Note: every value here is a machine-learned estimate of the named method's result; none was calculated or measured. Some random noise has been added.

Note on one Fe atom in an interstitial position next to the B_i defect in SiGe, ordered as zinc blende (the real alloy is random) (remark: all defects neutral): pair binding energy with ML-estimated HSE06 is about 2.3 eV.
For the separation energy per unit area (after relaxation, impurity kept on the side that minimizes the energy) for the RuAl(110)/B-ended ZrB2(0001) (aluminium diboride structure) junction incorporating 7.3 atoms of Ti per square nanometre (remark: not checked against measurements), the ML-estimated r2SCAN value is about 3.8 J/m2.
Density functional theory with ML-estimated r2SCAN puts the interfacial segregation energy for the Nb_i defect at the buried interface of K-covered Si(001) (remark: an idealized interface) at -0.7 eV.
The predicted neutral complex binding energy for one Cr atom in place of a host In atom adjacent to Zr at a site normally held by In in In0.5Ga0.5As, with In and Ga in alternate (001) planes (the real alloy is mostly random), using ML-estimated HSE06, is -0.18 eV.
Turning to SiGe (F-43m) with a single Co interstitial sitting right next to one S atom in place of a host Ge atom, the ML-estimated HSE06 binding energy (energy released when two neutral defects form a neutral pair) amounts to 1.9 eV.
ML-estimated r2SCAN+rVV10 puts the work of adhesion (energy per area to part the interface into relaxed surfaces, leaving the impurity where the energy is lower) for an interface holding a sheet density of 9.4e14 B atoms per cm² between Ag(001) and TiC(001) (rock salt structure) (remark: this method has passed no lab check, and failed one on pairs that react) at about 2.3 J/m².
Turning to a single Co atom replacing Si as a nearest neighbour of interstitial N in SiGe, ordered as zinc blende (the real alloy is random) (remark: all defects neutral), the ML-estimated HSE06 pair binding energy amounts to 1.7 eV.
The ML-estimated r2SCAN solute segregation energy (energy with the dopant at its preferred interface site less that with it in the semiconductor) for a single Fe interstitial at the interface that Si(001) forms with HfMo2 (remark: an idealized interface) is -2.20 eV.
In ML-estimated HSE06, the binding energy (energy released when two neutral defects form a neutral pair) associated with substitutional Sc on the Si site and the Ca-on-Ge substitution in adjacent positions in the SiGe, ordered as zinc blende (the real alloy is random) lattice is 2.4 eV.
The table lists the ML-estimated HSE06 binding energy (cost of moving the two defects far apart, all species neutral) for a single Sc atom replacing Ga immediately neighbouring an extra Sc atom between lattice sites in Ga2O3 as 0.44 eV.
What does ML-estimated HSE06 give for the pair binding energy (neutral charge states, negative if unbound) of Nb substituting for Mo paired with an extra Ru atom on the monolayer at nearest-neighbour distance in monolayer MoS2? about 1.8 eV.
For reference, the ML-estimated r2SCAN segregation energy (energy change on moving the dopant from inside the semiconductor to its most stable interface site) for the Pd3Sn/SiGe(001) interface with the Fe_i defect (remark: an idealized interface) is -2.0 eV.
